RuIn3 (P42/mnm, tetragonal), substitutional Ca impurity at the In site (Ca(In)); ML-HSE06 (remark: further charges may be stable); transition level above valence band (+1/0) 0.1 eV
YPt2 on InP(001); ML-r2SCAN; interface energy 0.2 J/m²
Y0.5Bi0.5Sc0.5In0.5O3/NaTaO3 heterostructure (substrate: SrTiO3(001)); an ML model of a dielectric-dependent hybrid + SOC (remark: this method failed a lab check); electron barrier from the first layer into the second -1.0 eV
C2H9N9O (P-1, triclinic); ML-r2SCAN; electron effective mass 9 electron masses
a-Sn0.6In0.31Al0.09O1.8; ML-r2SCAN+rVV10 (remark: a learned potential made the glass); density 6.5 g/cm³
Al0.625Ga0.375As0.875P0.125/Si0.96875Sn0.03125 on GaAs(110); ML-HSE06 + SOC (remark: this method failed a lab check); hole barrier from the first layer into the second -0.4 eV
a-Nb0.39Al0.35Te0.26O2.02; ML-r2SCAN+rVV10 (remark: a learned potential made the glass); density 4.4 g/cm³
Rb6Ge3SbPb3AuS14 (C2/c, monoclinic); ML-HSE06 with spin-orbit coupling where it matters, averaged at 300 K, over all directions; mean hole mass in HSE06 2.7 mₑ